# Machine-learning estimates for possibly hypothetical materials

Crystal & Space group & Theory & Remark & Result \\
\hline
Yb2(ThN2)3 & R-3c & ML-r²SCAN shifted to the HSE06 gap & - & long-wavelength refractive index 2.7 \\
AgGaMnSe3 & Cm & ML-r²SCAN+rVV10 & - & ferromagnetic stabilization energy relative to the lowest competing magnetic order -44 meV per magnetic atom \\
I2LiO6Tl & P61 & ML-r2SCAN & - & predicted fundamental gap including spin–orbit effects 3.5 eV \\
CaO28P6Zn12 & P-1 & ML-r2SCAN & - & h⁺ polaron binding energy 370 meV \\
CaGeZn2 & Cmcm & ML-r2SCAN & - & B/G ratio 1.5 \\
AgMn2ScTe4 & R3m & ML-r2SCAN & - & largest atom-resolved magnetic moment 4 μ_B \\
AsCs3S4 & I-43m & ML-r²SCAN+rVV10 and r²SCAN & - & integrated molar absorption coefficient of the strongest IR band 757 km/mol \\
C4Mo3Ta3 & P4mm & ML-r2SCAN & - & elastic modulus (E) 452 GPa \\
MnMg2F6 & P4122 & ML-r²SCAN+U shifted to the HSE06 gap & - & index of refraction along c at a wavelength of 589 nm 1.4 \\
Ga3La2PdPt2Y & Amm2 & ML-r2SCAN & - & ε_2 at 1.25 eV excluding the intraband (Drude) term 25 \\
HgLuRbTe3 & Cmcm & ML-r²SCAN+rVV10 & - & frequency of the highest longitudinal optical (LO) mode at the Γ point 161 1/cm \\
a-(HfO2)0.953(Al2O3)0.047 & - & ML-r²SCAN with HSE06's shift & a learned potential made the glass; this method failed a lab check & real part of the refractive index at 633 nm 2.07 \\